Estimated by a model fitted to DFT

Calculations on cubic AlSb(110) covered by cubic NbIr3(110) with ML-r2SCAN+rVV10 (remark: this method failed a lab check: work of separation) yield a work of separation (WoS) of 3.29 J m-2. With ML-r2SCAN+rVV10, we obtain for F-43m BP(110) on R-3m AgInO2(11-20) a work of separation (WoS) of 1.74 J m-2. With ML-r2SCAN+rVV10, we obtain for tetragonal PtS(100) covered by tetragonal ZrO2(101) a work of separation (WoS) of 1.01 J m-2. Calculations on Fm-3m Cu(100) on Fm-3m NaI(100) with ML-r2SCAN+rVV10 (remark: this method failed a lab check: work of separation) yield a work of separation (WoS) of 0.5 J m-2. Calculations on tetragonal TiGa3(112) covered by cubic LaMg3(110) with ML-r2SCAN+rVV10 yield a work of separation (WoS) of 2.06 J m-2. Calculations on rhombohedral MgTiO3(0001) covered by hexagonal PbI2(0001) [4H polytype] with ML-r2SCAN+rVV10 yield a work of separation (WoS) of 0.3 J m-2. With ML-r2SCAN+rVV10, we obtain for Pm-3m ScPt3(111) on P42/mnm CrO2(110) a work of separation (WoS) of 2.12 J m-2. Calculations on orthorhombic YGe3(001) covered by cubic Rh(100) with ML-r2SCAN+rVV10 yield a work of separation (WoS) of 4.06 J m-2. Calculations on tetragonal Ba2ZrS4(001) covered by hexagonal Nb3Se4(11-20) with ML-r2SCAN+rVV10 (remark: this method failed a lab check: work of separation) yield a work of separation (WoS) of 0.51 J m-2. With ML-r2SCAN+rVV10, we obtain for cubic La2O3(110) covered by tetragonal CuAlS2(101) a work of separation (WoS) of 1.5 J m-2. With ML-r2SCAN+rVV10, we obtain for rhombohedral BaGeF6(01-12) covered by cubic Nb3Ge(100) (remark: this method failed a lab check: work of separation) a work of separation (WoS) of 1.13 J m-2. With ML-r2SCAN+rVV10, we obtain for NiAl(110) bonded to V-terminated V2AlC(0001) (211 MAX type) (remark: this method has passed no lab check, and failed one on pairs that react) an interfacial cleavage energy of 4.42 J m-2. With ML-r2SCAN+rVV10, we obtain for hexagonal Ti3SiC2(0001) covered by cubic PrCd(111) a work of separation (WoS) of 3.39 J m-2. Calculations on tetragonal Sr2TiO4(001) covered by cubic Co(100) with ML-r2SCAN+rVV10 (remark: this method failed a lab check: work of separation) yield a work of separation (WoS) of 0.65 J m-2. With ML-r2SCAN+rVV10, we obtain for hexagonal Mg(0001) covered by tetragonal Ti5Se4(100) a work of separation (WoS) of 0.64 J m-2. Calculations on P4/mmm TiAlN2(001) [rock salt (100)] on Fd-3m Ca2Ta2O7(100) with ML-r2SCAN+rVV10 (remark: this method failed a lab check: work of separation) yield a work of separation (WoS) of 1.09 J m-2. With ML-r2SCAN+rVV10, we obtain for cubic ScRh3(110) covered by orthorhombic Ga(001) a work of separation (WoS) of 4.12 J m-2. Calculations on tetragonal Si3Ge(112) [diamond structure (110)] covered by rhombohedral ZnSnO3(11-20) with ML-r2SCAN+rVV10 yield a work of separation (WoS) of 2.95 J m-2. With ML-r2SCAN+rVV10, we obtain for P-6m2 TaN(11-20) on P-4m2 HgCdTe2(100) [zincblende (110)] (remark: this method failed a lab check: work of separation) a work of separation (WoS) of 1.76 J m-2. Calculations on orthorhombic IrSi(101) covered by hexagonal Y5Ge3(10-10) with ML-r2SCAN+rVV10 yield a work of separation (WoS) of 3.43 J m-2. Calculations on monoclinic TiS3(10-1) covered by hexagonal GaS(0001) with ML-r2SCAN+rVV10 yield a work of separation (WoS) of 0.29 J m-2. With ML-r2SCAN+rVV10, we obtain for monoclinic Ga2O3(100) covered by cubic HoMg(100) (remark: this method failed a lab check: work of separation) a work of separation (WoS) of 2.16 J m-2. Calculations on cubic ScNi2(110) covered by tetragonal Mo5Ge3(110) with ML-r2SCAN+rVV10 yield a work of separation (WoS) of 4.24 J m-2. With ML-r2SCAN+rVV10, we obtain for hexagonal MoSe2(0001) covered by cubic Nb(110) (remark: this method failed a lab check: work of separation) a work of separation (WoS) of 1.55 J m-2.